Machine-learning estimates, not calculations

a film of FeAl3Si2 (001) [Pbcn] on GaSb (100) [F-43m] was studied in surrogate r2SCAN+rVV10 (remark: this method failed a lab check: work of separation), where its work of separation (WoS) equals 2.12 J m⁻².

a film of Si3Ge (110) [P-4m2] [diamond structure (100)] on HfSe3 (001) [P21/m] was studied in surrogate r2SCAN+rVV10, where its work of separation (WoS) equals 0.4 J m⁻².

Within surrogate r2SCAN+rVV10, a film of Hf3Ge2 (100) [P4/mbm] on TbZn (110) [Pm-3m] is found to have a work of separation (WoS) of 2.76 J m⁻².

Within surrogate r2SCAN+rVV10, a film of Pt5Se4 (001) [P21/c] on BaS (100) [Fm-3m] (remark: this method failed a lab check: work of separation) is found to have a work of separation (WoS) of 0.82 J m⁻².

Within surrogate r2SCAN+rVV10, a film of BeF2 (10-11) [P3121] on ZnS (110) [F-43m] is found to have a work of separation (WoS) of 0.43 J m⁻².

Within surrogate r2SCAN+rVV10, a film of YSi (111) [Cmcm] on AgYTe2 (100) [P-421m] (remark: this method failed a lab check: work of separation) is found to have a work of separation (WoS) of 0.96 J m⁻².

Os(0001) on Mo-ended Mo3Si(001) (A15 structure) was studied in surrogate r2SCAN+rVV10 (remark: this method has passed no lab check, and failed one on pairs that react), where its interfacial cleavage energy equals 4.39 J m⁻².

Within surrogate r2SCAN+rVV10, a film of TiB2 (10-12) [P6/mmm] on MgSc2S4 (110) [Fd-3m] (remark: this method failed a lab check: work of separation) is found to have a work of separation (WoS) of 1.69 J m⁻².